Estimated by a model fitted to DFT

crystal  space group  case  theory  remark  result
m-HfO2  -  defect pair of a F-on-O substitution and a Si-on-O substitution (FO–SiO)  estimated DFT-HSE06  shallow levels aren't counted  (+7/+5) level relative to the valence band maximum 1.79 eV
α-quartz SiO2  -  defect pair of a Na-on-Si substitution and K at an interstitial site (Na_Si–K_i)  ML-predicted DFT-HSE06  shallow levels aren't counted  (-1/-2) level relative to the valence band maximum 3.81 eV
4H-SiC  -  defect pair of a C vacancy defect and F at an interstitial site (Vac_C–F_i)  ML-predicted DFT-HSE06  shallow levels aren't counted  (+3/+2) level relative to the valence band maximum 0.43 eV
2H-WS2  P63/mmc  K on W's site next to Zn on W's site  ML-estimated DFT-HSE06  shallow levels aren't counted  (-1/-2) level relative to the valence band maximum 0.8 eV
hexagonal La2O3  P-3m1  defect pair of an Y-on-La substitution and Li at an interstitial site (Y_La–Li_i)  surrogate DFT-HSE06  shallow levels aren't counted  (0/-1) level relative to the valence band maximum 5.06 eV
wurtzite GaN  P63mc  interstitial Cu next to interstitial Ni  ML-DFT-HSE06  shallow levels aren't counted  (+2/+1) level relative to the valence band maximum 1.28 eV
zinc-blende SiGe  F-43m  C on Si's site next to Ru on Si's site, an ordered alloy  estimated DFT-HSE06  shallow levels aren't counted  (0/-1) level relative to the valence band maximum 0.88 eV
beta-Si3N4  P6_3/m  defect pair of a Nb-on-Si substitution and a Zr-on-Si substitution (NbSi–ZrSi)  estimated DFT-HSE06  shallow levels aren't counted  (+1/0) level relative to the valence band maximum 3 eV
tetragonal rutile SnO2  -  defect pair of a Nb-on-Sn substitution and a Si-on-Sn substitution (NbSn–SiSn)  ML-predicted DFT-HSE06  shallow levels aren't counted  (+2/+1) level relative to the valence band maximum 0.22 eV
monoclinic ZrO2  P21/c  vacancy of O next to a vacancy of O  estimated DFT-HSE06  shallow levels aren't counted  (+3/+2) level relative to the valence band maximum 3.49 eV
beta-Ga2O3  C2/m  Ta on Ga's site next to interstitial F  surrogate DFT-HSE06  shallow levels aren't counted  (+2/+1) level relative to the valence band maximum 0.4 eV
Si  -  defect pair of substitutional Be and substitutional In (BeSi–InSi)  ML-DFT-HSE06  shallow levels aren't counted  (-1/-2) level relative to the valence band maximum 0.58 eV